Values estimated by a neural network for known or invented materials (not first-principles results):

MoS2 monolayer supported on ZrSiS by ML-r2SCAN+rVV10 => unrelaxed W_sep 0.3 J/m^2
monolayer HfSe2 on Al(111) by ML-r2SCAN+rVV10 => unrelaxed W_sep 0.5 J/m^2
ZrS2 monolayer supported on Zr (0001) by ML-r2SCAN+rVV10 => unrelaxed W_sep 3.3 J/m^2
monolayer MoSSe (S side down) on AuAl2(111) by ML-r2SCAN+rVV10 => unrelaxed W_sep 0.8 J/m^2
monolayer h-BN on Mg(0001) by ML-r2SCAN+rVV10 => unrelaxed W_sep 0.2 J/m^2
BiOI monolayer supported on VN (100) by ML-r2SCAN+rVV10 => unrelaxed W_sep 0.4 J/m^2
ZrSe2 monolayer supported on Sb (01-12) by ML-r2SCAN+rVV10 => unrelaxed W_sep 0.4 J/m^2
SnS monolayer supported on TiTe2 by ML-r2SCAN+rVV10 => unrelaxed W_sep 0.3 J/m^2
monolayer BiOBr on VS2 by ML-r2SCAN+rVV10 => unrelaxed W_sep 0.2 J/m^2
MoSSe monolayer (Se side down) supported on In (001) by ML-r2SCAN+rVV10 => unrelaxed W_sep 0.4 J/m^2
WSSe monolayer (Se side down) supported on Zr (0001) by ML-r2SCAN+rVV10 => unrelaxed W_sep 1.7 J/m^2
ZrSe2 monolayer supported on Hf (0001) by ML-r2SCAN+rVV10 => unrelaxed W_sep 2.4 J/m^2
ZrS3 monolayer supported on CuZn (110) by ML-r2SCAN+rVV10 => unrelaxed W_sep 0.7 J/m^2
monolayer ZrS2 on HfSiS by ML-r2SCAN+rVV10 => unrelaxed W_sep 0.3 J/m^2
PdSe2 monolayer supported on TiC (100) by ML-r2SCAN+rVV10 => unrelaxed W_sep 1.0 J/m^2
PdSe2 monolayer supported on Cu3Au (111) by ML-r2SCAN+rVV10 => unrelaxed W_sep 1.5 J/m^2
MoSe2 monolayer supported on 1T-TaSe2 by ML-r2SCAN+rVV10 => unrelaxed W_sep 0.3 J/m^2
arsenene monolayer supported on Mo (111) by ML-r2SCAN+rVV10 => unrelaxed W_sep 4.4 J/m^2
monolayer PdS2 on NbC(100) by ML-r2SCAN+rVV10 => unrelaxed W_sep 1.0 J/m^2
GaS monolayer supported on ZrC (100) by ML-r2SCAN+rVV10 => unrelaxed W_sep 0.5 J/m^2
HfS2 monolayer supported on Cd (0001) by ML-r2SCAN+rVV10 => unrelaxed W_sep 0.5 J/m^2
InSe monolayer supported on TaN (100) by ML-r2SCAN+rVV10 => unrelaxed W_sep 2.6 J/m^2
WSe2 monolayer supported on Sc (0001) by ML-r2SCAN+rVV10 => unrelaxed W_sep 1.8 J/m^2
GaS monolayer supported on Ti2CCl2 by ML-r2SCAN+rVV10 => unrelaxed W_sep 0.2 J/m^2